Rb$_{14}$Na$_{6}$Cd$_{7}$Sn$_{7}$Ge$_{2}$Se$_{35}$ (P3, #143); ML-r2SCAN+rVV10; predicted E$_{g}$: 1.66 eV
K1 S2 Zn3 (Pna21); ML-r2SCAN+rVV10; predicted E$_{g}$: 0.86 eV
K3MnO4 (P1); ML-r2SCAN meta-GGA; predicted E$_{g}$: 1.97 eV
Ba$_{2}$CrF$_{6}$ (barium chromium fluoride) (Cmce, #64); ML-r2SCAN+U; predicted E$_{g}$: 2.57 eV